# Output of a DFT surrogate for possibly hypothetical materials

When RuAl(110) on Ta-ended Ta2N(0001) (ε-Fe2N structure) is calculated with ML-r²SCAN+rVV10 (remark: this method failed a lab check), the separation work is 5.53 J/m^2.
We ran ML-r²SCAN+rVV10 on MgV2SnTe12Pd4 (space group P4/mmm) and found that its estimated bandgap is 0.00 eV.